Surrogate-model predictions for materials that may not exist

Q: What does ML-r2SCAN+rVV10 give for amorphous Ni73Mg27 oxynitride with 50% N (remark: a learned potential made the glass)?
A: The ρ is 4.94 g/cm3.

Q: What does ML-r2SCAN with HSE06 band edges give for GaAs (100) with a TiZn₂ overlayer (remark: this method failed a lab check)?
A: The barrier height ΦBn is 0.53 eV.

Task: estimate the ML-r2SCAN+rVV10 result for the Hf_Sn + Sn_Hf antisite pair in orthorhombic HfSn₂ (Cmce, #64) (charge: 0).
Answer: formation energy of a close antisite pair 2.19 eV

Task: estimate the ML-r²SCAN result for a neutral Ta vacancy in tetragonal TaVGa₂C₂ (I4/mmm, #139) (μ_Ta at the Ta-rich limit).
Answer: energy of formation 3.70 eV